According to ML-DFT-r2SCAN, cubic TaPtAl in F-43m, #216 has a heat capacity per unit mass at constant volume and 298 K of 0.169 J/(g K). At the ML-r2SCAN+rVV10 level, triclinic C<sub>13</sub>H<sub>14</sub>FBrN<sub>2</sub> in P-1, #2 shows an estimated minimum direct band gap with spin-orbit coupling of 3.54 eV.